Surrogate-model predictions

monoclinic HfO2, Mn on Hf's site next to Sr on Hf's site; ML-HSE06 (remark: shallow levels aren't counted); energy of the -2/-3 transition above the valence band top 2.36 eV
wurtzite GaN, C_Ga-Na_Ga complex; ML-HSE06 (remark: shallow levels aren't counted); ε(+1/0) measured down from the conduction band edge 2.72 eV
Ga2O3 [C2/m], N interstitial in the -1 charge state, β-phase; ML-estimated HSE06; migration energy 1.56 eV
orthorhombic Si2N2O, interstitially diffusing In in charge state +3; surrogate r2SCAN; activation energy for migration 0.99 eV